Rough figures, taken from calculations and perturbed at random

formula & system & theory & remark & pairing energy ((Ga$_\text{Al}$–N$_\text{O}$)[4+] formed from Ga$_\text{Al}$[0] + N$_\text{O}$[4+], energy released on pairing) [eV] \\
\hline
α-Al$_2$O$_3$ & N–Ga defect pair (N$_\text{O}$–Ga$_\text{Al}$) & approximate HSE06 & Ga_Al–N_O(+4) may not be converged; N_O(+4) may not be converged & 0.41 \\